Formula	Symmetry	Theory	Unscreened plasma energy of free electrons [eV]
Sn2Ge3Os20Rh50	I4mm	ML-DFT (r2SCAN)	4.2